compound; space group; functional; birefringence at 589 nm
TlTmSe2; R-3m; ML-r2SCAN+rVV10 shifted to the HSE06 gap; 0.118